Surrogate-model predictions for possibly hypothetical materials.

Crystal  Symmetry  Theory  Result
Ga11O15N  P1  ML-HSE06 hybrid DFT  αel 31.4 Å³ per formula unit
intermetallic SrGa2Al  Pnma  ML-r2SCAN meta-GGA  percentage of solar radiation absorbed by an opaque slab 46.0 %
actinium titanium oxide (Ac5Ti4O15)  P2_1/c  ML-r2SCAN+U  electron effective mass for density of states calculations 4.4 m_e
tantalum indium arsenide (TaIn15As16)  P2  ML-r2SCAN+rVV10  interband ε2 at 1.25 eV 2.95
CdBr2 (cadmium dibromide)  R-3m  ML-r2SCAN shifted to the HSE06 gap+SOC  refractive index perpendicular to the c axis at 589 nm 2.06
Ba5Sr4Mg7Ga4Rh2  R-3m  ML-r2SCAN meta-GGA  −ε1/ε2 at 633 nm 0.29
Rb2MnO3  P-3  ML-HSE06 hybrid DFT  μ_0M_s 0.000 T
AgICl2  C2/m  ML-r2SCAN+SOC  r2SCAN gap with SOC 0.73 eV